Estimates, from a fitted model

# ML-estimated optical refractive index; ML-estimated incompressibility [GPa]; ML-estimated volume per atom [Å^3]
Gd3Lu6ReGe3O23: 2.00 150 12.7
BrO10PrSr6: 1.86 86 16.6
N0.98Cl0.02H4CsF2: 1.42 13.4 13.0
SrAlH2O2F3: 1.51 60 10.5
ScI3: 2.30 13.9 38
Zn0.9312Cu0.0388Mg0.014Fe0.01Ca0.006CO3: 1.79 123 9.6
CeC6N9: 1.77 34.2 14.4
SrAl2Si2S8: 2.14 35.9 23